{"formula": "Co₂AuTe₃ (cobalt gold telluride)", "sg": "Immm, No. 71", "xc": "ML-r2SCAN meta-GGA", "imaginary part of the dielectric constant due to interband transitions at 1 eV": 27.9}
{"formula": "PtSiTa₂", "sg": "P4₂/mmc, No. 131", "xc": "ML-r2SCAN meta-GGA", "ε_2 at 633 nm": 28.6}